Machine-learning estimates, not calculations

crystal, method, remark, work of separation [J m⁻²]
cubic TiW(111) [bcc (111)]/hexagonal Be(0001) interface, ML-r²SCAN+rVV10, -, 4.11
Fd-3m Ca2Ta2O7(100) on Fm-3m CdO(100), ML-r²SCAN+rVV10, -, 0.92
body-centered tetragonal In(001)/SiO2(100) [P4_12_12] interface, ML-r²SCAN+rVV10, this method failed a lab check: work of separation, 1.63
hexagonal SrAg5(0001)/SiO2(101) [I-42d] interface, ML-r²SCAN+rVV10, this method failed a lab check: work of separation, 2.16
orthorhombic VB(001)/TiSi2(001) [Fddd] interface, ML-r²SCAN+rVV10, -, 4.77
film of Ga(010) on TiO2(001) (brookite type), ML-r²SCAN+rVV10, this method failed a lab check: a work of adhesion's change between two substrates, 0.75
film of Ir(001) on wolframite-type InTaO4(010), ML-r²SCAN+rVV10, this method failed a lab check: a work of adhesion's change between two substrates, 1.69
CrB-type NiB(111)/tetragonal MoO2(100) interface, ML-r²SCAN+rVV10, -, 1.01
Pm-3n Cr3Si(100) on Fd-3m Bi2Ir2O7(100), ML-r²SCAN+rVV10, -, 3.54
rhombohedral Ti2O3(0001)/body-centered tetragonal In(101) interface, ML-r²SCAN+rVV10, -, 1.51
rhombohedral Ti2O3(0001)/hexagonal Li3As(10-10) interface, ML-r²SCAN+rVV10, this method failed a lab check: work of separation, 1.41
cubic ScAl3(111)/hexagonal NbN(10-12) interface, ML-r²SCAN+rVV10, -, 3.3
orthorhombic CaTi2O4(001)/wurtz-stannite Cu2ZnSiS4(110) interface, ML-r²SCAN+rVV10, this method failed a lab check: work of separation, 0.98
bcc V(111)/hexagonal Si3N4(10-10) interface, ML-r²SCAN+rVV10, this method failed a lab check: work of separation, 3.58
film of Ni(111) on ζ-Fe2N-type V2C(110), ML-r²SCAN+rVV10, "this method has passed no lab check, and failed one on pairs that react", 4.24
orthorhombic NbB(111)/L12 Ni3Si(111) interface, ML-r²SCAN+rVV10, -, 4.52
I4/mmm TiH2(101) on Cmcm Ta3N5(001), ML-r²SCAN+rVV10, this method failed a lab check: work of separation, 1.94
rhombohedral ZnSnF6(01-12)/HfO2(010) [Pbca] interface, ML-r²SCAN+rVV10, -, 1.83
P63/mmc Co(0001) on P63mc CdS(11-20), ML-r²SCAN+rVV10, this method failed a lab check: work of separation, 1.57
film of AgMg(110) on W-ended tungsten carbide-type WC(0001), ML-r²SCAN+rVV10, "this method has passed no lab check, and failed one on pairs that react", 3.14
tetragonal Zr5Te4(110)/rhombohedral NaInS2(10-14) interface, ML-r²SCAN+rVV10, this method failed a lab check: work of separation, 0.96
fcc Cu(110)/rhombohedral GeTe(11-20) interface, ML-r²SCAN+rVV10, this method failed a lab check: work of separation, 1.87
palmierite-type Sr3V2O8(01-12)/cubic LiBr(110) interface, ML-r²SCAN+rVV10, -, 0.88
cubic SrN2O6(110)/tetragonal Cu2HgGeS4(110) interface, ML-r²SCAN+rVV10, -, 0.33